Approximate values from a learned model for materials that may not exist (not calculations)

We ran ML-r²SCAN+rVV10 on amorphous Bi14Sc6As80 (remark: a learned potential made the glass) and found that its energy of formation ΔEf is -0.1 eV per atom. We ran ML-r²SCAN+rVV10 on glassy In30Zn3.6Sn3.6Al2.8O60 (remark: a learned potential made the glass) and found that its energy of formation ΔEf is -1.9 eV per atom.